However they are worded, all statements below give machine-learned estimates of the named method's results, not calculations or measurements. Some random noise has been added.

With the ML-HSE06 functional, the complex binding energy (neutral pair from neutral constituents, positive if bound) for substitutional Ta complexed with substitutional Zn in Ge works out to 0.8 eV.
According to ML-HSE06, the capture energy (drop in energy on adding one neutral interstitial to the neutral cluster) for a complex of one vacancy and three In on adjoining lattice sites in diamond cubic Si (Fd-3m) with an interstitial N atom attached equals 3.5 eV.
For the E_bind (energy released on pairing) for neutral pair from neutral constituents for a Ru interstitial defect neighboring substitutional Ti in silicon, the ML-HSE06 value is 1.2 eV.
ML-HSE06 | diamond cubic Si containing an extra Pt atom between lattice sites attached to a dopant-vacancy complex of composition CV | incremental binding energy (separate cluster and interstitial minus the combined complex, all neutral) | 5.1 eV
Estimated pair binding energy (neutral defects, energy cost of separating the pair) for Bi on Ge's site next to interstitial F in zinc-blende SiGe (F-43m, an ordered alloy) (ML-HSE06): 1.53 eV.
The ML-HSE06 result for the binding energy Eb for neutral pair from neutral constituents (positive if bound) of a rhenium-for-silicon substitution neighboring the vanadium interstitial in zinc-blende SiGe (ordered alloy structure) is about 2.2 eV.
The ML-HSE06 result for the total association energy (energy released when the vacancy and all dopants come together, all species neutral) of a cluster of two Be and one Zn substituted next to a vacancy in α-Ge is 2.06 eV.
For the B_i defect held at a complex of one vacancy and three Mg on adjoining lattice sites in diamond-cubic germanium (remark: all defects neutral), the stepwise interstitial binding energy at the ML-HSE06 level of theory is 1.9 eV.
In this work, the binding energy for neutral pair from neutral constituents (isolated defects minus complex) for a Hf dopant on a Si site neighboring Ni at an interstitial site in zinc-blende GeSi (No. 216, modeled as an ordered alloy) at the ML-HSE06 level is 0.7 eV.
In the case of Cd on Si's site next to interstitial Cu in diamond cubic Si (Fd-3m), the binding energy Eb for neutral pair from neutral constituents (positive means attraction) from ML-HSE06 is 1.2 eV.
The binding energy (positive if they attract) (between neutral defects) for a defect pair of antimony at the silicon position and carbon at the silicon position in zinc-blende SiGe (F-43m, cubic, ordered mixed crystal), according to ML-HSE06, is 0.37 eV.
Checked the ML-HSE06 complex binding energy (> 0 is attractive) for neutral pair from neutral constituents for the La–Ag complex (La_Ge–Ag_Ge) in Ge and got about 1.7 eV.
In the ML-HSE06 description of a pair made of substitutional H and an interstitial Ta atom in diamond-cubic Ge, the complex binding energy (energy released on pairing) for neutral pair from neutral constituents is 2.1 eV.
For the Na_Ge–W_Ge complex in Ge, we find the ML-HSE06 pair binding energy for neutral pair from neutral constituents (isolated defects minus complex) to be 2.12 eV.
Checked the ML-HSE06 interstitial trapping energy (energy before capture minus energy after, neutral charge states throughout) for Ti at an interstitial site attached to the vacancy-centred Te2V cluster in diamond-cubic germanium and got 2.06 eV.
System: an interstitial Li atom added to the Sn3V cluster in Ge; functional: ML-HSE06; interstitial trapping energy (energy before capture minus energy after, neutral charge states throughout): 1.0 eV.
ML-HSE06 | a nearest-neighbor Au_Si–C_i pair in Si-I | pairing energy (> 0 is attractive) for neutral defects | 1.07 eV
Going by ML-HSE06, the Eb (positive = bound) for neutral pair from neutral constituents for a defect pair of strontium replacing silicon and bismuth replacing silicon in zinc-blende Si0.5Ge0.5 (long-range-ordered alloy) should be about 1.00 eV.
